According to ML-HSE06 + spin-orbit coupling, the InP0.625As0.375/MgS0.375Se0.4375Te0.1875 interface grown on CdTe(001) (remark: this method failed a lab check) has an E_v(InAs0.375P0.625) - E_v(MgS0.375Se0.4375Te0.1875) of 0.98 eV.